{"formula": "TmFeSn2MoO10", "sg": "P-1", "xc": "ML-r²SCAN", "G-modulus [GPa]": 79}
{"formula": "lanthanum", "sg": "#194", "case": "Ca at infinite dilution", "xc": "ML-r²SCAN", "impurity solution energy relative to its pure element [eV]": 0.17}
{"formula": "AlSr2BaO4F", "sg": "#140", "case": "neutral fluorine vacancy, in the fluorine-rich limit", "xc": "ML-r²SCAN", "ΔEf [eV]": 7.32}
{"formula": "Hf7Sn8SiO32", "sg": "Fmmm", "case": "Hf migration by the interstitial mechanism, charge: 2, path: the easiest", "xc": "ML-HSE06 on a learned potential's paths", "activation energy for migration [eV]": 2.14}
{"formula": "NaMg5Cr4Si5O24As", "sg": "#120", "case": "neutral oxygen vacancy, in the oxygen-rich limit", "xc": "ML-r2SCAN+U", "ΔEf [eV]": 3.08}
{"formula": "SnZrO4", "sg": "#65", "case": "tin-site aluminum", "xc": "an ML model of the study of a defect (r2SCAN, against HSE06's band edges)", "remark": "further charges may be stable", "energy of formation of the defect with the Fermi energy at the gap centre, in the growth limit that favours it [eV]": 1.16}
{"formula": "ScB4", "sg": "#127", "case": "(210) facet", "xc": "ML-r2SCAN+rVV10", "E_vac − EF [eV]": 4.17}
{"formula": "melt-quenched amorphous Ge8Na4Se88", "xc": "ML-r2SCAN+D3", "remark": "a learned potential made the glass", "energy of formation per atom [eV/atom]": -0.01}
{"formula": "TaC (100) contact on GaAs (110)", "xc": "ML-r2SCAN+rVV10 with HSE06 band edges", "remark": "this method failed a lab check", "n-SBH [eV]": 0.87}
{"formula": "bilayer Co2BiTe2", "xc": "ML-r2SCAN+rVV10", "remark": "this method failed a lab check", "work of separation [J m⁻²]": 0.454}
{"formula": "single-layer α-In2Se3 (octahedral In down) contacted by W (110)", "xc": "ML-r2SCAN+rVV10", "rigid work of separation [J m⁻²]": 5.17}
{"formula": "SnZn2S4", "sg": "#62", "case": "antisite tin on the zinc sublattice", "xc": "ML-HSE", "remark": "further charges may be stable", "(0/1+) thermodynamic transition level above the valence band edge [eV]": 1.51}
{"formula": "Sc2TiO5", "sg": "Cmcm", "xc": "ML-r²SCAN", "isotropic average of the lattice thermal conductivity tensor at room temperature without isotopic disorder (phonon Boltzmann equation, r2SCAN meta-GGA) [W/(m·K)]": 8.6}
{"formula": "AlAg3Sn3", "sg": "#12", "case": "(001) facet", "xc": "ML-r²SCAN", "E_vac − EF [eV]": 4.36}
{"formula": "MnPdP", "sg": "P4/nmm", "case": "neutral Pd vacancy, Pd-rich", "xc": "ML-r²SCAN", "ΔEf [eV]": 0.84}
{"formula": "Ni3MgGe2", "sg": "#66", "xc": "ML-r²SCAN", "bulk resistivity at room temperature [μΩ cm]": 21.1}